Estimates for ideal, clean interfaces

| Formula | Functional | Remark | W_sep [J m-2] |
|---|---|---|---|
| pyrite-type copper disulfide (110)/rhombohedral trinickel diselenide (01-12) interface | ML-r2SCAN+rVV10 | - | 1.54 |
| Pm-3n V3Sb(111) on Cmcm HfTe5(010) | ML-r2SCAN+rVV10 | - | 1.89 |
| hexagonal dihafnium sulfide (0001)/hexagonal potassium bismuthide (10-10) interface | ML-r2SCAN+rVV10 | this method failed a lab check: work of separation | 0.86 |
| P6/mmm YGa2(10-11) on Fm-3m ScAs(100) | ML-r2SCAN+rVV10 | - | 1.54 |
| rhombohedral Sb2TeSe2(0001)/cubic cesium lead fluoride (100) interface | ML-r2SCAN+rVV10 | - | 0.24 |
| osmium(0001) deposited on TiAl-terminated Ti3AlN(001) | ML-r2SCAN+rVV10 | this method has passed no lab check, and failed one on pairs that react | 4.76 |
| Pnma Pd3B(110) on Cmc21 Ag2GeS3(100) | ML-r2SCAN+rVV10 | this method failed a lab check: work of separation | 1.31 |
| cerium(001) deposited on β-silicon nitride-type silicon nitride (0001) | ML-r2SCAN+rVV10 | this method failed its lab check | 2.84 |